compound, space group, theory, remark, result
P63/mmc Mo2GaC(0001) on Pm-3m SrZrO3(100), -, ML-r²SCAN+rVV10 with HSE06 band edges, this method failed a lab check, n-type SBH 1.45 eV
largely disordered Tc₃Pt electrode on Al₂O₃, -, ML-r2SCAN, a learned potential made the glass; this method failed a lab check, eWF 4.64 eV
Y₆GaP₂S₃, #12, ML-r²SCAN+D4, -, B_0 85 GPa
a-Zn-Si-In-W-O (cation ratio Zn:Si:In:W = 51:21:19:9), -, ML-r²SCAN+rVV10, a learned potential made the glass, mass density ρ_m 5.36 g/cm3
film of Rh(001) on B-terminated NbB₂(0001), -, ML-r²SCAN+rVV10, this method failed a lab check, work of separation W_sep 5.22 J m-2
amorphous Ni37Si51H12 at 2.383 g/cm³, -, ML-r2SCAN, a learned potential made the glass, static dielectric constant ε_0 16.4
Rb3Ba3UNiO9, P4mm, ML-r²SCAN+U, -, B_0 60 GPa
Sc₆SnGe₂Se₃, #12, ML-HSE06, -, predicted energy gap 0.00 eV
Sr₂Ir₄Sn₃Ge(112) slab, #115, ML-r2SCAN, -, work function φ 3.87 eV
HfPt₆Ag, #166, ML-r2SCAN, -, rigidity modulus 76 GPa
In₄PH₄I₅, #81, ML-r²SCAN+rVV10, -, predicted energy gap 1.95 eV
In₀.₈La₀.₂O₁.₅ on a 4H-SiC substrate, -, ML-r²SCAN with hybrid band edges, a learned potential made the glass; this method failed a lab check, electron injection barrier -1.85 eV